Estimated by a model fitted to DFT

Within estimated HSE06 hybrid DFT, manganese at the hafnium position complexed with a lithium interstitial defect (Mn_Hf–Li_i) in baddeleyite-type HfO2 (remark: shallow levels aren't counted) is found to have a double acceptor level (-/2-) above Ev of 4.56 eV.